Machine-learning estimates, not calculations

crystal  space group  system  functional  remark  result
GaAs  F-43m  migration of interstitial Al, zinc-blende, charge 0  ML-predicted r2SCAN  -  activation energy for migration 1.21 eV
θ-Al2O3  -  complex of a calcium atom occupying an aluminum site and an extra, interstitial copper atom  ML-estimated HSE06  shallow levels aren't counted  transition level above valence band (0/-2) 6.3 eV
InGaAs2  P-4m2  Cr interstitial in charge state +2, ordered zinc-blende  ML-estimated HSE06  -  migration enthalpy 0.63 eV
silicon  -  F_Si-In_Si pair  ML-predicted HSE06  shallow levels aren't counted  ε(+2/+1) referenced to the valence band edge 0.44 eV
wurtzite ZnO  P63mc  Ti at a site normally held by Zn as a nearest neighbour of Hf occupying one Zn site  estimated HSE06  -  equilibrium binding energy at the valence band's top -1.65 eV
ZrO2  -  Be on interstitial sites in charge state +2, tetragonal  estimated r2SCAN  -  diffusion barrier 1.12 eV
4H-SiC  -  Ta_Si-Cr_i complex  ML-estimated HSE06  shallow levels aren't counted  thermodynamic +3/+2 level above the valence band 0.35 eV
zinc-blende ZnS  -  first-neighbour pair formed by the Sr_Zn substitutional defect and a vacant S site  surrogate HSE06  -  binding energy (positive if they attract) (Sr_Zn(0) + v_S(-2) → Sr_Zn–v_S(-2)) 0.97 eV
germanium  -  interstitial C atom, q = +2  ML-predicted r2SCAN  -  kinetic barrier to long-range diffusion 0.66 eV
wurtzite GaN  P63mc  Hf_Ga-V_Ga pair  ML-estimated HSE06  shallow levels aren't counted  depth of the -1/-2 level below the CBM 1.37 eV
monoclinic HfO2  P21/c  nearest-neighbor pair of an extra, interstitial Co atom and a Si_O substitution  ML-estimated HSE06  -  binding energy, neutral complex from neutral partners 2.36 eV
bixbyite In2O3  -  F on O's site next to Sr on In's site  ML-estimated HSE06  shallow levels aren't counted  ε(+1/0) referenced to the valence band edge 0.33 eV